In place of calculations or measurements, all entries below give a machine-learned model's estimate of what the named method would yield. Some random noise has been added.

For the defect-pair binding energy (all species neutral, positive for attraction) of a pair of adjacent defects in molybdenum ditelluride monolayer comprising substitutional tin on the Te site and one zirconium atom adsorbed on the sheet, ML-predicted hybrid DFT (HSE06) yields about -0.1 eV.
In ML-predicted DFT (r2SCAN), the segregation energy (energy change on moving the dopant from inside the semiconductor to its most stable interface site) associated with one hafnium atom in an interstitial position located at the germanium(111)/YPt3 boundary (remark: an idealized interface) is -3.7 eV.
The ML-predicted DFT (r2SCAN) number for the interface segregation energy of a substitutional nitrogen atom at the silicon(100) face beneath a layer of hafnium digermanide (C49) (remark: an idealized interface) is about -1.63 eV.
[ML-predicted DFT (r2SCAN)] The work of separation (relaxed, with the impurity staying on whichever surface gives the lower energy) for the tin(100)/zirconia(001) (tetragonal zirconia structure) boundary decorated with a sheet density of 3.5e14 aluminum atoms per cm² (remark: not checked against measurements) is 0.7 J/m2.
Based on ML-predicted hybrid DFT (HSE06), the E_bind (neutral defects, positive = bound) for the Zn-Cu pair (Zn_{Ge}–Cu_{i}) in zinc-blende Si0.5Ge0.5 (atomically ordered alloy) is estimated at 1.4 eV.
As for interstitial hafnium at the plane of contact between trimolybdenum phosphide (relaxed from COD 4333614) and silicon(111) (remark: an idealized interface), the energy of segregation (dopant at the optimal interface site minus dopant in the semiconductor) with ML-predicted DFT (r2SCAN) comes out at about -2.0 eV.
The ML-predicted DFT (r2SCAN) result for the relaxed film-substrate work of separation of the Al3Sc(111)/B-terminated vanadium diboride (0001) (aluminium diboride structure) interface with 6.1 fluorine atoms per square nanometre (remark: not checked against measurements) is about 2.12 J/m2.
Q: What is the ML-predicted hybrid DFT (HSE06) complex binding energy for neutral pair from neutral constituents (energy cost of separating the pair) for the B-Sn pair (B_Ge–Sn_Si) in zinc-blende Si₀.₅Ge₀.₅ (an ordered alloy)? A: about 0.47 eV.
ML-predicted hybrid DFT (HSE06) predicts the pair binding energy for neutral pair from neutral constituents (energy released on pairing) for Be on Si's site next to H on Ge's site in zinc-blende SiGe (F-43m, an ordered alloy) to be 1.3 eV.
The ML-predicted hybrid DFT (HSE06) value of the Eb (isolated defects minus complex) for neutral pair from neutral constituents for Fe on Cu's site next to interstitial Sc in Cu2O (Pn-3m) is 1.5 eV.
For vanadium at the B position paired with Sc at the B position in h-BN, we find the ML-predicted hybrid DFT (HSE06) pairing energy for neutral defects (energy cost of separating the pair) to be about 1.0 eV.
We report the ML-predicted DFT (r2SCAN) work of separation (relaxed, with the impurity staying on whichever surface gives the lower energy) for an interface holding an amount of titanium equivalent to 1/2 ML between indium(101) and hafnium oxide (101) (tetragonal zirconia structure) (remark: not checked against measurements) as 1.0 J/m2.
